# Predictions of a model fitted to DFT for possibly hypothetical materials (not calculations)

CoN$_{3}$Sr (No. 12), missing cobalt atom (v$_{Co}$), optimal growth conditions for forming the defect; ML-r2SCAN with HSE06 band edges (remark: further charges may be stable); energy of defect formation with the Fermi level at the gap centre 2.0 eV
B (Pnnm), interstitial H, in the growth that favours it most; ML-r2SCAN with HSE06 band edges (remark: further charges may be stable); energy of defect formation with the Fermi level at the gap centre 1.8 eV
BaTiO3 (Pm-3m), O vacancy; an ML model of the study of a defect (r2SCAN, against HSE06's band edges) (remark: further charges may be stable); E$_{form}$ (mid-gap Fermi level, growth conditions favoring the defect) -2.7 eV
O$_{8}$Sn$_{3}$Zr (No. 2), aluminum interstitial defect (Al$_{i}$); an ML model of the study of a defect (r2SCAN, against HSE06's band edges) (remark: further charges may be stable); E$_{form}$ (mid-gap Fermi level, growth conditions favoring the defect) -0.9 eV